Surrogate-model predictions

Q: What does surrogate HSE06 hybrid DFT give for the Se–Sb complex (SeO–SbSi) in α-quartz silicon dioxide (remark: shallow levels aren't counted)?
A: The (+2/+3) charge transition level below the CBM is 7.68 eV.

Q: What does surrogate HSE06 hybrid DFT give for the vacancy–Ge complex (VO–GeSi) in hafnon (hafnium orthosilicate) (remark: shallow levels aren't counted)?
A: The (−2/0) charge transition level below the CBM is 1.4 eV.

Task: estimate the surrogate HSE06 hybrid DFT result for the K–Ca complex (K$_{i}$–Ca$_{Si}$) in zircon-type ZrSiO$_{4}$ (remark: shallow levels aren't counted).
Answer: (−1/+1) charge transition level below the CBM 4.91 eV

Q: What does surrogate HSE06 hybrid DFT give for the O–Ga complex (OAs–GaB) in cubic boron arsenide (remark: shallow levels aren't counted)?
A: The (−1/0) charge transition level below the CBM is 0.61 eV.

Q: What does ML-HSE06 hybrid DFT give for the Co–Zr complex (Co$_{i}$–Zr$_{Ga}$) in gallium antimonide (GaSb) (remark: shallow levels aren't counted)?
A: The (0/+2) charge transition level below the CBM is 0.13 eV.

Q: What does surrogate HSE06 hybrid DFT give for the Li–Br complex (Li$_{i}$–Br$_{O}$) in monoclinic hafnia (remark: shallow levels aren't counted)?
A: The (0/+2) charge transition level below the CBM is 0.77 eV.

Task: estimate the ML-predicted HSE06 hybrid DFT result for Cd on Al's site next to Zr on Al's site in wurtzite AlN (P63mc) (remark: shallow levels aren't counted).
Answer: (−1/0) charge transition level below the CBM 0.56 eV

Q: What does ML-HSE06 hybrid DFT give for the Sr–K complex (SrZr–KZr) in monoclinic zirconium dioxide (remark: shallow levels aren't counted)?
A: The (−5/−3) charge transition level below the CBM is 2.75 eV.

Q: What does ML-predicted HSE06 hybrid DFT give for the Sn–Cd complex (SnIn–CdIn) in IGZO (InGaZnO$_{4}$) (#10) (ordered mixed crystal) (remark: shallow levels aren't counted)?
A: The (0/+1) charge transition level below the CBM is 2.72 eV.

Q: What does ML-HSE06 hybrid DFT give for the Mg–Al complex (MgZr–AlZr) in ordered Hf$_{0.5}$Zr$_{0.5}$O$_{2}$ (#7) (ordered mixed crystal) (remark: shallow levels aren't counted)?
A: The (−3/−1) charge transition level below the CBM is 3.84 eV.

Task: estimate the ML-HSE06 hybrid DFT result for the Zr–Ca complex (ZrGa–CaGa) in gallium(III) nitride (GaN) (remark: shallow levels aren't counted).
Answer: (0/+1) charge transition level below the CBM 3.05 eV

Task: estimate the ML-HSE06 hybrid DFT result for the Mn–Li complex (MnMg–LiMg) in magnesia (MgO) (remark: shallow levels aren't counted).
Answer: (−2/−1) charge transition level below the CBM 0.24 eV

Q: What does surrogate HSE06 hybrid DFT give for Ca on Si's site next to Na on Si's site in β-Si3N4 (P63/m) (remark: shallow levels aren't counted)?
A: The (−4/−3) charge transition level below the CBM is 2.56 eV.

Task: estimate the ML-HSE06 hybrid DFT result for the vacancy–Hf complex (VGe–HfGe) in germanium (Ge) (remark: shallow levels aren't counted).
Answer: (−2/−1) charge transition level below the CBM 0.46 eV